Estimated by a model fitted to DFT

sinoite (disilicon dinitride oxide), defect pair of sodium in an interstitial position and a substitutional carbon impurity at the nitrogen site (Na_i–C_N)
functional: surrogate HSE06
binding energy Eb for neutral pair from neutral constituents (positive means attraction): 4.34 eV

alpha-quartz SiO2 (P3221), Re on Si's site next to Zr on Si's site
functional: estimated HSE06
binding energy Eb for Re_Si••• + Zr_Si× -> (Re_Si-Zr_Si)••• (positive means attraction): 0.12 eV

rutile GeO2 (P42/mnm), Al on Ge's site next to interstitial Cl
functional: ML-HSE06
binding energy Eb for Al_Ge× + Cl_i• -> (Al_Ge-Cl_i)• (positive means attraction): 1.24 eV

wurtzite gallium(III) nitride, defect pair of a substitutional titanium impurity at the gallium site and a substitutional fluorine impurity at the nitrogen site (Ti_Ga–F_N)
functional: estimated HSE06
binding energy Eb for F_N× + Ti_Ga× -> (F_N-Ti_Ga)× (positive means attraction): 0.62 eV

4H-SiC (P63mc), vanadium (V, which isn't a vacancy) on Si's site next to Y on Si's site
functional: estimated HSE06
binding energy Eb for vanadium_Si• + Y_Si′ -> (vanadium_Si-Y_Si)× (positive means attraction): 0.92 eV

wurtzite ZnO (P63mc), N on O's site next to S on O's site
functional: surrogate HSE06
binding energy Eb for Fermi level in the middle of the gap (positive means attraction): 0.19 eV

diamond cubic silicon, defect pair of vanadium in an interstitial position and nickel in an interstitial position
functional: surrogate HSE06
binding energy Eb for Ni_i× + vanadium_i•• -> (Ni_i-vanadium_i)•• (positive means attraction): 0.19 eV

α-Al2O3 (R-3c), Ge on Al's site next to Sc on Al's site
functional: ML-HSE06
binding energy Eb for Ge_Al′′′ + Sc_Al× -> (Ge_Al-Sc_Al)′′′ (positive means attraction): 0.9 eV

beta-silicon nitride (P6_3/m), defect pair of a substitutional lanthanum impurity at the silicon site and a substitutional gallium impurity at the silicon site (La_Si–Ga_Si)
functional: surrogate HSE06
binding energy Eb for Ga_Si× + La_Si• -> (Ga_Si-La_Si)• (positive means attraction): 0.6 eV

monoclinic hafnia (P2_1/c), defect pair of a hafnium vacancy defect and a substitutional yttrium impurity at the hafnium site (Vac_Hf–Y_Hf)
functional: ML-HSE06
binding energy Eb for Y_Hf′ + Vac_Hf× -> (Y_Hf-Vac_Hf)′ (positive means attraction): 0.32 eV

bixbyite In2O3 (Ia-3), Al on In's site next to Be on In's site
functional: estimated HSE06
binding energy Eb for Al_In× + Be_In• -> (Al_In-Be_In)• (positive means attraction): 0.29 eV

rutile SnO2 (P42/mnm), Ca on Sn's site next to Te on O's site
functional: ML-HSE06
binding energy Eb for Ca_Sn′ + Te_O× -> (Ca_Sn-Te_O)′ (positive means attraction): 1.65 eV

cubic yttria, defect pair of hydrogen in an interstitial position and a substitutional phosphorus impurity at the oxygen site (H_i–P_O)
functional: estimated HSE06
binding energy Eb for P_O′ + H_i• -> (P_O-H_i)× (positive means attraction): 1.53 eV

monoclinic zirconium dioxide (P2_1/c), defect pair of potassium in an interstitial position and cobalt in an interstitial position (K_i–Co_i)
functional: surrogate HSE06
binding energy Eb for Co_i× + K_i• -> (Co_i-K_i)• (positive means attraction): 0.13 eV

ZB indium(III) phosphide, defect pair of lithium in an interstitial position and an indium vacancy defect (Li_i–Vac_In)
functional: estimated HSE06
binding energy Eb for Vac_In′′ + Li_i• -> (Vac_In-Li_i)′ (positive means attraction): 1.09 eV

cubic gallium antimonide, defect pair of an antimony vacancy defect and a substitutional lanthanum impurity at the gallium site (Vac_Sb–La_Ga)
functional: ML-HSE06
binding energy Eb for La_Ga× + Vac_Sb• -> (La_Ga-Vac_Sb)• (positive means attraction): 0.91 eV